CuGe3Hf3 in #12 by ML-r²SCAN => lowest plasmon 18 eV